| crystal | space group | system | theory | remark | result |
|---|---|---|---|---|---|
| ordered Ba₀.₅Ca₀.₅AuP | Cmce | - | ML-DFT (r2SCAN) | - | G 32.3 GPa |
| BaCu₃Pd₂(112̄1) | P6/mmm | - | ML-RPBE | - | RPBE adsorption energy of H -0.35 eV |
| C₈Si₆Sr | Imm2 | Si vacancy | ML-r2SCAN with HSE06 band edges | further charges may be stable | ε(0/+) − E_v 0.82 eV |
| Al₃Sc(111) deposited on TiAl-terminated Ti₃AlN(001) | - | - | ML-r2SCAN+rVV10 | this method failed a lab check | W_sep 2.56 J m-2 |
| HgBeS2 | I-42d | - | ML-DFT (r2SCAN) | - | electronic part of the relative permittivity at the r²SCAN level 6.65 |
| HfN₅Y₄ | Immm | neutral N vacancy, N-rich | ML-DFT (r2SCAN) | - | formation enthalpy 4.18 eV |
| CuAu(001) (P4/mmm) grown on BaHCl(001) (P4/nmm) | - | - | ML-r2SCAN+rVV10 | this method failed a lab check | W_sep 0.63 J m-2 |
| Zn(BF4)2 | C2/m | (11-1) surface, from the bulk band edges | ML-DFT (r2SCAN) | - | E_vac − E_VBM 10.73 eV |
| amorphous Ti96Li4 oxynitride with 23% N | - | - | ML-r2SCAN+rVV10 | a learned potential made the glass | mass density (ρ) 4.05 g/cm³ |
| As₄Si₁₁ | F4̄3m | native As interstitial | ML-hybrid DFT (HSE06) | further charges may be stable | ε(0/+) − E_v 0.59 eV |
| Ca₄Ge₂In₃ | P6̄2m | - | ML-DFT (r2SCAN) | - | Drude plasma energy ħΩ_p 2.75 eV |
| ordered Mg₀.₆Hg₀.₄Te | C2 | - | ML-hybrid DFT (HSE06) | - | predicted bandgap 1.85 eV |
| AgPdTe3 | P-1 | (001) surface | ML-r2SCAN+rVV10 | - | γ_surf 0.37 J m-2 |
| F₆Mg₄O(010) | P2₁2₁2₁ | - | ML-DFT (r2SCAN) | - | E_vac − E_VBM 6.93 eV |
| Zn₀.₆₈₇₅Mg₀.₃₁₂₅O/Ga₀.₉₃₇₅Al₀.₀₆₂₅N interface on a (0001) GaN substrate | - | - | ML-HSE06 with spin–orbit coupling | this method failed a lab check | band offset CBM(Al₀.₀₆₂₅Ga₀.₉₃₇₅N) − CBM(Mg₀.₃₁₂₅Zn₀.₆₈₇₅O) -0.01 eV |
| TiN(100)/1L α-In₂Se₃ (octahedral In down) junction | - | - | ML-r2SCAN+rVV10 | - | W_ad (unrelaxed) 1.04 J m-2 |
| Ag₂S₃Ti | C2/m | - | ML-r2SCAN+rVV10 | - | κ_L (avg., isotopically pure, 300 K, r2SCAN-BTE) 0.81 W m-1 K-1 |
| Pd₃Pt₂Rb(011) | Pnma | - | ML-DFT (r2SCAN) | - | work function 3.00 eV |
| HfMg₂Se₄ | I4̄2m | - | ML-r2SCAN+rVV10 | - | hole eff. mass 1.23 m₀ |
| H₈LaMg₂Mn(101̄1) | P3̄m1 | from the bulk band edges | ML-hybrid DFT (HSE06) | - | E_vac − E_VBM 4.48 eV |
| Rb₂Se(110) (Fm3̄m)/ZrO₂(100) (P4₂/nmc) interface | - | - | ML-r2SCAN+rVV10 with HSE06 band edges | - | band offset VBM(Rb₂Se) − VBM(ZrO₂) 1.88 eV |
| Nb4Ni2Rh3Ir7 | I-4m2 | - | ML-DFT (r2SCAN) | - | predicted bandgap 0.00 eV |
| Mo₂N₃Y | Cmc2₁ | - | ML-DFT (r2SCAN) | - | G 113 GPa |
| BiCuO2 | Pbca | - | ML-r2SCAN+U | - | predicted bandgap 1.42 eV |